Machine-learning estimates, not calculations

With surrogate r2SCAN+rVV10, we obtain for P63/mcm Nb5N6(0001) on R-3m As(0001) an interfacial work of separation of 1.78 J m-2.
With surrogate r2SCAN+rVV10, we obtain for Fm-3m Co2FeAl(100) on Fm-3m Pt(100) an interfacial work of separation of 5.96 J m-2.
Calculations on Fm-3m PtSn2(111) on Pbcn W2C(010) with surrogate r2SCAN+rVV10 yield an interfacial work of separation of 2.59 J m-2.
With surrogate r2SCAN+rVV10, we obtain for the lanthanum gallate (010)–barium(110) interface (remark: this method failed a lab check: a work of adhesion's change between two substrates) an interfacial work of separation of 2.93 J m-2.
Calculations on face-centered cubic platinum(110) on top of rhombohedral trinickel diselenide (01-12) with surrogate r2SCAN+rVV10 yield an interfacial work of separation of 2.49 J m-2.
Calculations on cubic indium phosphide (100) on top of tetragonal Cu2ZnSiTe4(001) with surrogate r2SCAN+rVV10 yield an interfacial work of separation of 1.31 J m-2.
Calculations on P63/mcm Hf5Si3(0001) on Fd-3m LaNi2(111) with surrogate r2SCAN+rVV10 yield an interfacial work of separation of 3.39 J m-2.
Calculations on orthorhombic Pb2OClF(010) on top of cubic gallium arsenide (110) with surrogate r2SCAN+rVV10 yield an interfacial work of separation of 0.57 J m-2.